Properties predicted by machine learning for possibly hypothetical materials (not first-principles results):

Calculations on Sn$_2$Cu$_7$Al$_{12}$MgY$_5$ in P$\bar{3}$ with ML-DFT (r2SCAN) yield an electrical resistivity at 300 K of 23.4 uOhm cm.